Surrogate-model predictions

estimated r²SCAN+rVV10 gives NiSb (0001) deposited on cubic ZnS (111)B (remark: this method failed a lab check: work of separation) an interfacial work of separation of 2.4 J m⁻².

estimated r²SCAN+rVV10 gives TiSi (001) deposited on RbLaS2 (0001) (remark: this method failed a lab check: work of separation) an interfacial work of separation of 0.3 J m⁻².

estimated r²SCAN+rVV10 gives LaRh (010) deposited on LaOBr (001) (remark: this method failed a lab check: work of separation) an interfacial work of separation of 0.5 J m⁻².

estimated r²SCAN+rVV10 gives BaAg5 (0001) deposited on Co2AlSi2 (01-11) an interfacial work of separation of 2 J m⁻².

estimated r²SCAN+rVV10 gives P4/nmm ZrS(001) on Pnma ZrPtGe(100) an interfacial work of separation of 2 J m⁻².

estimated r²SCAN+rVV10 predicts that Co2MnSn (111) deposited on Ti2AlC (0001) has an interfacial work of separation of 5 J m⁻².

estimated r²SCAN+rVV10 gives Hf3Ge2 (100) deposited on Mo5Si3 (110) an interfacial work of separation of 4 J m⁻².

estimated r²SCAN+rVV10 gives Cmcm Nb2B3(111) on I41/amd MoB(001) an interfacial work of separation of 3.9 J m⁻².

estimated r²SCAN+rVV10 gives CuSe2 (101) deposited on ThS2 (100) (remark: this method failed a lab check: work of separation) an interfacial work of separation of 0.3 J m⁻².

estimated r²SCAN+rVV10 predicts that tetragonal MoO2 (100) deposited on Cu (110) has an interfacial work of separation of 1.2 J m⁻².

estimated r²SCAN+rVV10 gives Rh2P (110) deposited on Bi3Se4 (0001) an interfacial work of separation of 1.3 J m⁻².

estimated r²SCAN+rVV10 gives PtGe (011) deposited on Dy2O3 (110) (remark: this method failed a lab check: work of separation) an interfacial work of separation of 1.3 J m⁻².